ML-PBEsol gives HfGa₃₂Ge₃₂ [R3̄m] a Young's modulus of 110 GPa.
ML-r2SCAN+rVV10 gives CuPd(110) on TaN-ended Ta2N(10−11) (ε-Fe2N structure) a spacing of 1.9 Å.
ML-r2SCAN+rVV10 with HSE06 band edges predicts that the Se self-interstitial in ordered ZnSe₀.₈S₀.₂ [Imm2] (growth conditions giving the lowest defect formation energy) (remark: further charges may be stable) has a formation energy with Fermi level at valence band top (charge 0) of 2.3 eV.
ML-r2SCAN gives La₉TiSn₂Ir₂Pt [Pmmm] a cohesive energy with spin-orbit coupling of 4.9 eV/atom.
ML-r2SCAN predicts that CrRuIr6 [P4/mmm] has an elastic constant (C44) of 243 GPa.
ML-r2SCAN gives Er₂Sc₆PoSb₄Se₃ [P4mm] a sunlight absorbed by an opaque piece of 59 %.
ML-r2SCAN+U gives FeGeSbO₆ [P3̄1c] (300 K) a tunnelling percent of conductivity of 3.
ML-r2SCAN gives Mg6TaGa4Sn3 [P-4m2] an absorption of a small sphere in water (700 to 1350 nm) of 3.3 μm²/μm³.
ML-r2SCAN predicts that Au₂MnCo [F4̄3m] has a volume of 15 Å³/atom.
ML-r2SCAN predicts that Y₁₂Au₆Si [Im3̄] has an interband ε2 (1.25 eV) of 29.
ML-r2SCAN predicts that InCo4Sn6Ru4 [C2/m] has an estimated band gap with spin-orbit coupling of 0.0 eV.
ML-r2SCAN gives HoRh₃N [Pm3̄m] a reflectance (633 nm) of 50 %.